Learned estimates of DFT results for materials that may not exist (not calculations).

Os(101̄0)–1L-α-In₂Se₃ (tetrahedral In down) interface; ML-r²SCAN+rVV10 with HSE06 band edges (remark: this method failed a lab check); Schottky barrier Φ_n 0.22 eV
monolayer antimonene on Mg(10-10); ML-r²SCAN+rVV10 with HSE06 band edges (remark: this method failed a lab check); Schottky barrier Φ_n 0.65 eV
NbN(100)–1L-arsenene interface; ML-r²SCAN+rVV10 with HSE06 band edges (remark: this method failed a lab check); Schottky barrier Φ_n 0.34 eV
VN(100)–1L-ZrNCl interface; ML-r²SCAN+rVV10 with HSE06 band edges (remark: this method failed a lab check); Schottky barrier Φ_n 0.09 eV
NiAl(110)–1L-WS₂ interface; ML-r²SCAN+rVV10 with HSE06 band edges (remark: this method failed a lab check); Schottky barrier Φ_n 0.68 eV
Hf(0001)–1L-PtS₂ interface; ML-r²SCAN+rVV10 with HSE06 band edges (remark: this method failed a lab check); Schottky barrier Φ_n 1.85 eV
monolayer WSSe (S side down) on TiTe2; ML-r²SCAN+rVV10 with HSE06 band edges (remark: this method failed a lab check); Schottky barrier Φ_n 0.96 eV
ZrC(100)–1L-Bi₂Te₃ interface; ML-r²SCAN+rVV10 with HSE06 band edges (remark: this method failed a lab check); Schottky barrier Φ_n -0.75 eV
ZrN(100)–1L-BiOCl interface; ML-r²SCAN+rVV10 with HSE06 band edges (remark: this method failed a lab check); Schottky barrier Φ_n -0.75 eV
Ta(110)–1L-GaTe interface; ML-r²SCAN+rVV10 with HSE06 band edges (remark: this method failed a lab check); Schottky barrier Φ_n 0.71 eV
Ti₂CCl₂–1L-SnS₂ interface; ML-r²SCAN+rVV10 with HSE06 band edges (remark: this method failed a lab check); Schottky barrier Φ_n 0.25 eV
Ti₃C₂Cl₂–1L-HfS₂ interface; ML-r²SCAN+rVV10 with HSE06 band edges (remark: this method failed a lab check); Schottky barrier Φ_n 0.24 eV
monolayer MoS2 on Ti3C2Cl2; ML-r²SCAN+rVV10 with HSE06 band edges (remark: this method failed a lab check); Schottky barrier Φ_n 0.47 eV
PdTe₂–1L-MoSSe (S side down) interface; ML-r²SCAN+rVV10 with HSE06 band edges (remark: this method failed a lab check); Schottky barrier Φ_n 0.49 eV
Ni(100)–1L-Bi₂Te₃ interface; ML-r²SCAN+rVV10 with HSE06 band edges (remark: this method failed a lab check); Schottky barrier Φ_n -0.61 eV
Rh(100)–1L-α-In₂Se₃ (octahedral In down) interface; ML-r²SCAN+rVV10 with HSE06 band edges (remark: this method failed a lab check); Schottky barrier Φ_n -0.05 eV
RuAl(110)–1L-SnSe₂ interface; ML-r²SCAN+rVV10 with HSE06 band edges (remark: this method failed a lab check); Schottky barrier Φ_n 0.35 eV
Pd(100)–1L-phosphorene interface; ML-r²SCAN+rVV10 with HSE06 band edges (remark: this method failed a lab check); Schottky barrier Φ_n 0.48 eV
Tl(0001)–1L-ZrSe₂ interface; ML-r²SCAN+rVV10 with HSE06 band edges (remark: this method failed a lab check); Schottky barrier Φ_n 0.21 eV
TiC(100)–1L-antimonene interface; ML-r²SCAN+rVV10 with HSE06 band edges (remark: this method failed a lab check); Schottky barrier Φ_n 0.86 eV
VN(100)–1L-α-In₂Se₃ (tetrahedral In down) interface; ML-r²SCAN+rVV10 with HSE06 band edges (remark: this method failed a lab check); Schottky barrier Φ_n 0.04 eV
monolayer GaTe on Ti(10-10); ML-r²SCAN+rVV10 with HSE06 band edges (remark: this method failed a lab check); Schottky barrier Φ_n 1.21 eV
ZrC(100)–1L-ZrNCl interface; ML-r²SCAN+rVV10 with HSE06 band edges (remark: this method failed a lab check); Schottky barrier Φ_n 0.05 eV
Ta₂Se–1L-GeS interface; ML-r²SCAN+rVV10 with HSE06 band edges (remark: this method failed a lab check); Schottky barrier Φ_n 0.81 eV
monolayer PbI2 on ZrSiSe; ML-r²SCAN+rVV10 with HSE06 band edges (remark: this method failed a lab check); Schottky barrier Φ_n 0.70 eV
TiS₂–1L-TiS₃ interface; ML-r²SCAN+rVV10 with HSE06 band edges (remark: this method failed a lab check); Schottky barrier Φ_n 0.88 eV
TiS₂–1L-BiOCl interface; ML-r²SCAN+rVV10 with HSE06 band edges (remark: this method failed a lab check); Schottky barrier Φ_n 1.27 eV
1T-TaSe₂–1L-WSe₂ interface; ML-r²SCAN+rVV10 with HSE06 band edges (remark: this method failed a lab check); Schottky barrier Φ_n 1.43 eV
monolayer ZrSe3 on CoSi2(111); ML-r²SCAN+rVV10 with HSE06 band edges (remark: this method failed a lab check); Schottky barrier Φ_n 0.33 eV
Cu(110)–1L-MoSe₂ interface; ML-r²SCAN+rVV10 with HSE06 band edges (remark: this method failed a lab check); Schottky barrier Φ_n 0.59 eV
monolayer BiOBr on Al(111); ML-r²SCAN+rVV10 with HSE06 band edges (remark: this method failed a lab check); Schottky barrier Φ_n -0.36 eV
monolayer HfS2 on Au(111); ML-r²SCAN+rVV10 with HSE06 band edges (remark: this method failed a lab check); Schottky barrier Φ_n 0.31 eV